A fitted model's guesses for real and hypothetical materials:

ML-r2SCAN+rVV10 with HSE06 band edges run on Ce(111) on NaCl(001) (rock salt structure) finished: n-type barrier height = 1.51 eV